Surrogate-model predictions

According to ML-HSE06, C on Ga's site next to Sr on Ga's site in zinc-blende GaP (space group F-43m) has an association energy (energy cost of separating the pair) for C_{Ga}• + Sr_{Ga}× -> (C_{Ga}-Sr_{Ga})• of 1.04 eV.
According to ML-estimated HSE06, Hf-site Sc neighboring Hf-site In in monoclinic ordered Hf₀.₅Zr₀.₅O₂ (space group Pc) (an ordered alloy) (remark: shallow levels aren't counted) has a charge-state transition level (+/0) referenced to the VBM of 0.51 eV.
At the estimated r2SCAN level, W-vacancy-assisted migration of W-site K in W (tungsten) shows a migration barrier of 2.22 eV.
At the ML-estimated HSE06 level, Ca on Zr's site next to Zn on Zr's site in monoclinic ZrO2 (space group P21/c) (remark: shallow levels aren't counted) shows a charge-state transition level (−/2−) referenced to the VBM of 1.28 eV.
According to ML-predicted r2SCAN, O-vacancy-assisted migration of O-site As in θ-alumina (1+ charge state) has a migration barrier of 3.33 eV.
At the ML-estimated HSE06 level, the Li interstitial neighboring Ag at a substitutional site in Si (silicon) shows an association energy (energy cost of separating the pair) for Ag_{Si}× + Liᵢ• -> (Ag_{Si}-Liᵢ)• of 0.42 eV.
According to ML-estimated HSE06, O-site N neighboring O-site C in monoclinic gallium oxide (remark: shallow levels aren't counted) has a charge-state transition level (+/−) referenced to the VBM of 3.03 eV.
At the ML-estimated HSE06 level, Ga migration by the interstitial mechanism in GeO2 (space group P3121) (α-quartz, charge -1) shows a migration barrier of 0.98 eV.
According to ML-predicted HSE06, the Cu interstitial neighboring N-site Br in c-boron nitride has an association energy (energy cost of separating the pair) for Br_{N}× + Cuᵢ× -> (Br_{N}-Cuᵢ)× of 1.83 eV.
At the surrogate r2SCAN level, Sn interstitial migration in ZnO (zinc oxide) (neutral charge state) shows a migration barrier of 0.86 eV.
At the surrogate HSE06 level, the Cu interstitial neighboring O-site S in MgO (magnesium oxide) shows an association energy (energy cost of separating the pair) for S_{O}× + Cuᵢ• -> (S_{O}-Cuᵢ)• of 0.5 eV.
At the surrogate HSE06 level, W-site Zn neighboring W-site Li in 2H-tungsten disulfide (space group P6₃/mmc) shows an association energy (energy cost of separating the pair) for Li_{W}′ + Zn_{W}× -> (Li_{W}-Zn_{W})′ of 1.33 eV.